ML-r²SCAN gives BaPt2As2 in P2_1/m a bulk modulus K of 98 GPa.
ML-r²SCAN predicts that CaCe2Cu3Sn12 in Immm has a bulk modulus K of 60 GPa.
ML-r2SCAN and r2SCAN+rVV10 gives Ca4Te3Se in R3m an ε_inf of 3.81.
ML-r2SCAN+rVV10 with HSE06 band edges predicts that Os(0001) on SnO(001) (litharge structure) has a barrier height ΦBn of -0.11 eV.
ML-r2SCAN+rVV10 predicts that glassy titanium lanthanum niobium oxide (La/(Ti+La+Nb) = 0.35, Nb/(Ti+La+Nb) = 0.23) (remark: a learned potential made the glass) has an E of 93 GPa.
ML-r2SCAN with HSE06 band edges gives the IrSn/4H-SiC(0001) contact (remark: this method failed a lab check) a barrier height ΦBn of 1.58 eV.
ML-HSE predicts that a vacancy on the P sublattice in Ga7AlP8 in F-43m (remark: further charges may be stable) has a donor level (+/0) above Ev of 1.29 eV.
ML-r²SCAN predicts that Zn2SnO4 in I-42d (at 300 K) has an isotopically pure κph of 10.2 W/m-K.
ML-HSE gives Sr2ZnAsP in Cmc2_1 an ε_inf of 8.3.
ML-HSE gives the (100) surface of CsNdSe2 in Pmma (from the bulk band edges) (remark: 4f levels left out) an ionization potential of 4.61 eV.
ML-r2SCAN with hybrid band edges predicts that a-Zr0.6Sn0.4O2/SiGe (remark: a learned potential made the glass; this method failed a lab check) has a conduction band offset (Zr0.6Sn0.4O2 relative to SiGe) of 0.55 eV.
ML-r2SCAN+rVV10 gives Pb(111) in contact with brookite-type TiO2(110) (remark: this method failed a lab check) a work of separation W_sep of 0.51 J m-2.
ML-r²SCAN gives LuYH4 in P4/mmm a formation energy from the elements of -0.76 eV per atom.
ML-r2SCAN+rVV10 with HSE06 band edges gives Sb(0001) in contact with Hf-terminated SrHfO3(101) a barrier height ΦBn of 3.44 eV.
ML-HSE06 on a learned potential's paths gives C interstitial migration in C6H7ClINO4 in P-1 (ion charge: 2, path: the easiest) an Em of 0.71 eV.
ML-r2SCAN+rVV10 gives the hexagonal TiB2(0001)/rhombohedral RbTbSe2(10-11) interface (remark: this method failed a lab check) a work of separation W_sep of 1.13 J m-2.